Neural-network predictions for possibly hypothetical materials (not first-principles results).

When the (001) Gd3Ni2Ga9 surface (Immm) is calculated with ML-r²SCAN, the workfunction is 3.4 eV.
We ran ML-r²SCAN on the (111) HgSb surface (Pm-3m) and found that its workfunction is 4.5 eV.
When the (103) NaFe5P2 surface (Immm) is calculated with ML-r²SCAN, the workfunction is 4.0 eV.
When the (105) Th5NS4 surface (Immm) is calculated with ML-r²SCAN, the workfunction is 2.3 eV.